Calculated results with some random noise added

With approximate HSE06, we obtain for zinc replacing a silicon atom beside a carbon atom occupying a silicon site in diamond cubic Si (space group Fd-3m) a transition level above valence band (-1/-2) of -0.01 eV.

Calculations on a nearest-neighbor pair of Ca replacing an Y atom and an Al_Y substitution in cubic Y2O3 (space group Ia-3) with approximate HSE06 (remark: the host may rearrange around Al_Y–Ca_Y(+1)) yield a binding energy of the complex formed via Al_Y(+2) + Ca_Y(-1) → Al_Y–Ca_Y(+1) of 0.6 eV.

Calculations on the interstitial Co atom carrying total charge 0 in HfO2 (polar orthorhombic, unpaired electrons: 1) with approximate r2SCAN yield a diffusion barrier (along [0 0 1]) of 1.83 eV.

Calculations on F on O's site next to W on Hf's site in Hf0.5Zr0.5O2 in hafnia's polar orthorhombic form, with Hf and Zr in alternate (001) planes with approximate HSE06 yield a fixed-charge binding energy (q = -1) of 0.55 eV.

Calculations on the N_O-Zr_Al pair in α-Al2O3 with approximate HSE06 yield a binding energy (attraction positive) for N_O(+1) + Zr_Al(+1) → N_O–Zr_Al(+2) of 0.43 eV.

Calculations on a vacancy of S next to interstitial H in tungstenite (WS2) (space group P63/mmc) with approximate HSE06 yield a binding energy of the complex formed via v_S(0) + H_i(0) → v_S–H_i(0) of 2.27 eV.

Calculations on interstitial beryllium diffusion in SiC (space group P63mc) (4H, charge +2) with approximate HSE06 yield a kinetic barrier to long-range diffusion (within the (0 0 1) plane) of 1.55 eV.

Calculations on a complex of phosphorus at a silicon site and substitutional silicon on the nitrogen sublattice in beta-Si3N4 (space group P63/m) with approximate HSE06 (remark: P_Si–Si_N(0) can rearrange into a lower defect; P_Si–Si_N can rearrange into a lower defect) yield a binding energy for all-neutral constituents of 4.59 eV.